Estimated by a model fitted to DFT

According to surrogate HSE06, the Li_i-Li_i pair in diamond-cubic Ge has a binding energy of the pair in charge state +2 of -0.24 eV.
At the surrogate HSE06 level, a complex of a Zr atom occupying a Sn site and a Cr atom at an interstitial site in rutile SnO2 shows an energy gain upon Zr_Sn(0) + Cr_i(+3) → Zr_Sn–Cr_i(+3) of 0.3 eV.
According to ML-HSE06, lanthanum at a hafnium site beside cadmium in place of one hafnium atom in monoclinic HfO2 has a binding energy (attraction positive) for Cd_Hf(0) + La_Hf(-1) → Cd_Hf–La_Hf(-1) of 0.96 eV.
According to ML-estimated HSE06, a nearest-neighbor pair of a K interstitial and P at a Si site in hafnon, HfSiO4 has a binding energy with the Fermi level at the valence band's top of -0.24 eV.
At the ML-predicted HSE06 level, the Ta-on-Ge substitution paired with Sn occupying one Ge site at nearest-neighbour distance in SiGe, ordered as zinc blende (the real alloy is random) shows a Fermi-level-dependent binding energy at mid-gap of 0.03 eV.
At the surrogate HSE06 level, a nearest-neighbor pair of Ta in place of one Al atom and Se at a N site in wurtzite AlN shows a binding energy of the complex formed via Se_N(+1) + Ta_Al(+2) → Se_N–Ta_Al(+3) of -1.12 eV.
According to ML-HSE06, a nearest-neighbor pair of a Fe atom at an interstitial site and Mn at a Zr site in monoclinic ZrO2 has a binding energy in the neutral charge state of 2.9 eV.
At the estimated hybrid DFT (HSE06) level, substitutional tin next to the vanadium interstitial in Si shows an E_bind for (Sn_Si–vanadium_i)^{0} from Sn_Si^{0} + vanadium_i^{0} (> 0 is attractive) of 0.12 eV.
According to ML-estimated HSE06, S substituting for Se beside Li substituting for W in bulk 2H-WSe2 has a binding energy (positive if they attract) (Li_W(-3) + S_Se(0) → Li_W–S_Se(-3)) of 0.2 eV.
According to ML-estimated HSE06, substitutional P on the Ga site adjacent to the Ga interstitial in wurtzite GaN has a binding energy of the 0 complex of 2.38 eV.
At the estimated HSE06 level, the nearest-neighbour configuration of a single C atom replacing O and a single Li atom replacing La in hexagonal La2O3 shows a defect-pair binding energy for C_O(+6) + Li_La(-2) → C_O–Li_La(+4) of 3.48 eV.
At the ML-predicted HSE06 level, Be on In's site next to Be on In's site in bixbyite In2O3 [Ia-3] shows a neutral complex dissociation energy of 0.96 eV.
According to ML-predicted HSE06, the P-on-O substitution and substitutional Fe on the Ge site side by side in quartz-type GeO2 has a binding energy for E_F pinned at mid-gap of 1.76 eV.
According to ML-estimated HSE06, N on the S sublattice directly beside the Na_Zn substitutional defect in cubic ZnS has a binding energy of the complex formed via N_S(+1) + Na_Zn(-1) → N_S–Na_Zn(0) of 1.26 eV.
At the ML-predicted HSE06 level, Hf on Zn's site next to a vacancy of Se in zinc-blende ZnSe shows a E_B (neutral) of 1.66 eV.
According to ML-estimated HSE06, substitutional Cd on the Si site and Cu at an interstitial site side by side in α-quartz SiO2 [P3221] has a binding energy (positive if they attract) (Fermi level at the valence band's top) of 1.04 eV.